Machine-learning estimates, not calculations

{"compound": "TiSi2(010) (Fddd)/Pt2Si(100) interface", "method": "surrogate r2SCAN+rVV10", "interfacial work of separation [J m-2]": 3.01}
{"compound": "As(0001)/TiAl3(101) interface", "method": "surrogate r2SCAN+rVV10", "interfacial work of separation [J m-2]": 1.85}
{"compound": "BaF2(110)/SrBi2O4(100) interface", "method": "surrogate r2SCAN+rVV10", "interfacial work of separation [J m-2]": 0.39}
{"compound": "Nb(110)/Nd(0001) interface", "method": "surrogate r2SCAN+rVV10", "interfacial work of separation [J m-2]": 2.87}
{"compound": "tetragonal MoO2(100)/AlGa3N4(010) [wurtzite (11-20)] interface", "method": "surrogate r2SCAN+rVV10", "remark": "this method failed a lab check: work of separation", "interfacial work of separation [J m-2]": 1.1}
{"compound": "YAg(110)/ThCl4(101) interface", "method": "surrogate r2SCAN+rVV10", "remark": "this method failed a lab check: work of separation", "interfacial work of separation [J m-2]": 0.81}
{"compound": "hexagonal La(0001)/La2O2S(01-11) interface", "method": "surrogate r2SCAN+rVV10", "remark": "this method failed a lab check: work of separation", "interfacial work of separation [J m-2]": 1.14}
{"compound": "IrGe(001)/monoclinic HfZrO4(001) [ferroelectric hafnia (100)] interface", "method": "surrogate r2SCAN+rVV10", "remark": "this method failed a lab check: work of separation", "interfacial work of separation [J m-2]": 1.04}
{"compound": "Bi2Ru2O7(100)/Ni3Ge(100) interface", "method": "surrogate r2SCAN+rVV10", "interfacial work of separation [J m-2]": 2.48}
{"compound": "interface between Os(0001) and LiF(001)", "method": "surrogate r2SCAN+rVV10", "remark": "this method failed a lab check: a work of adhesion's change between two substrates", "interfacial work of separation [J m-2]": 0.51}
{"compound": "P6/mmm BaAg5(0001) on Cmcm BaZnOS(110)", "method": "surrogate r2SCAN+rVV10", "remark": "this method failed a lab check: work of separation", "interfacial work of separation [J m-2]": 1.32}
{"compound": "P2/c Lu2WO6(001) on P-4m2 CdZnTe2(112) [zincblende (110)]", "method": "surrogate r2SCAN+rVV10", "interfacial work of separation [J m-2]": 0.54}
{"compound": "MoP(10-11)/Ru(10-11) interface", "method": "surrogate r2SCAN+rVV10", "interfacial work of separation [J m-2]": 4.78}
{"compound": "HoMg(100)/Tm(10-10) interface", "method": "surrogate r2SCAN+rVV10", "interfacial work of separation [J m-2]": 2.05}
{"compound": "F-43m NdPdBi(100) on P213 RuSi(100)", "method": "surrogate r2SCAN+rVV10", "interfacial work of separation [J m-2]": 2.65}
{"compound": "ScNiSb(110)/MgSc2S4(110) interface", "method": "surrogate r2SCAN+rVV10", "interfacial work of separation [J m-2]": 1.4}